Compound & Symmetry & Case & Functional & Remark & Result \\
\hline
Bi$_4$Pd$_3$Zr$_3$ & I$\bar{4}$3d, #220 & (321) surface plane, from the bulk band edges & ML-r2SCAN & - & VBM depth below vacuum 4.54 eV \\
CdRbSbBr₆ & P312 & - & ML-r²SCAN+rVV10 & - & E$_{form}$ -1.08 eV/atom \\
Cu$_2$ScO$_2$ & I4$_1$/amd, #141 & - & ML-r2SCAN & - & hole eff. mass 1.40 m₀ \\
Pu2Pt3Si & P63/mmc & - & ML-r2SCAN & - & E$_{form}$ -1.09 eV/atom \\
amorphous P$_{35}$S$_{46}$Te$_{19}$ & - & - & ML-r²SCAN+rVV10 & a learned potential made the glass & Young's modulus 15.8 GPa \\
RhAuF$_5$ & C2/c, #15 & - & ML-HSE06 & - & ε$_∞$ 3.97 \\
K₃NaCe₃CoSe₈ & Cm & - & ML-r²SCAN+rVV10 & - & E$_{form}$ -1.65 eV/atom \\
Er$_9$Si$_6$Ni$_{19}$Rh$_3$ & Cmcm, #63 & - & ML-r2SCAN & - & unscreened plasma frequency 2.02 eV \\